Machine-learning estimates, not calculations

B2 LiTl (100)/tetragonal TiGa3 (112) by ML-estimated r²SCAN+rVV10 => work of separation W_sep 1.41 J/m²
cubic V3Sn (100)/tetragonal TiAl3 (001) by ML-estimated r²SCAN+rVV10 => work of separation W_sep 3.24 J/m²
cubic Sc3InN (100)/orthorhombic Si2CN4 (100) by ML-estimated r²SCAN+rVV10 (remark: this method failed a lab check: work of separation) => work of separation W_sep 2.04 J/m²
I41md TaAs(001) on Imm2 SrSi6N8(100) by ML-estimated r²SCAN+rVV10 (remark: this method failed a lab check: work of separation) => work of separation W_sep 3.68 J/m²